Estimates from a network trained on simulations

Compound & Symmetry & System & Functional & Remark & Transition level above valence band (0/-1) [eV] \\
\hline
AlGaO₃ & R32 & Be substitutional on Al & ML-r2SCAN with HSE06 band edges & further charges may be stable & 1.6 \\
Rb₃SbTe₄ & I4̄3m & Al substitutional on Sb & ML-DFT-HSE06 & further charges may be stable & 0.7 \\
Ca3Zn3Te2O12 & Ia-3d & Ca vacancy & ML-DFT-HSE06 & further charges may be stable & 1.0 \\
CuGaTe2 & I-42d & Dy on Cu's site & ML-DFT-HSE06 & further charges may be stable; 4f levels left out & 1.3 \\
O₈SnSr₆ & Fm3̄m & native Sn interstitial & ML-r2SCAN with HSE06 band edges & further charges may be stable & 4.0 \\
AsCuGa₂S₂ & I4̄m2 & O substitutional on S & ML-DD-RSH-CAM & further charges may be stable & 1.5 \\
WS2 & P63/mmc & Tm on W's site & ML-DFT-HSE06 & further charges may be stable; 4f levels left out & 0.2 \\
AsMg₂P₃Si₂ & C2 & Zn substitutional on Si & ML-r2SCAN with HSE06 band edges & further charges may be stable & 0.5 \\
lanthanum orthotantalate (LaTaO₄) & P2₁/c & Ti substitutional on Ta & ML-r2SCAN with HSE06 band edges & further charges may be stable & 1.0 \\
indium titanate (In₂TiO₅) & Pnma & Ga substitutional on Ti & ML-r2SCAN with HSE06 band edges & further charges may be stable & 1.2 \\
BaO₄Sb₂ & P2₁/m & Si substitutional on Sb & ML-DFT-HSE06 & further charges may be stable & 2.3 \\
gadolinium oxide fluoride (GdOF) & R3̄m & native Gd interstitial & ML-r2SCAN with HSE06 band edges & further charges may be stable & 5.5 \\